# Predictions of a model fitted to DFT

When lanarkite (monobasic lead sulfate) is calculated with ML-r2SCAN meta-GGA, the hole mass is 1.99 m_e.
When rhombohedral MgZr₄(AsO₄)₆ in R3̄, #148 is calculated with ML-r2SCAN meta-GGA, the hole mass is 16.2 m_e.
When Ba12La2In4S7O14 in Cm is calculated with ML-r²SCAN+rVV10, the hole mass is 2.82 m_e.
When orthorhombic lanthanum copper oxysulfide (LaCuOS) in Cmme, #67 is calculated with ML-r2SCAN meta-GGA, the hole mass is 0.89 m_e.